Task: estimate the ML-r²SCAN result for Al2CdMn5S12 (space group I-4).
Answer: E_coh 3.93 eV atom⁻¹